ML-DFT-r2SCAN gives NbCrWMo2 (space group P21/m) an elastic modulus of 283 GPa.